Machine-learning estimates for materials that may not exist.

ML-DFT-r2SCAN predicts that Y2AlN3 in P-3m1 has an electron effective mass m* of 0.5 m_e.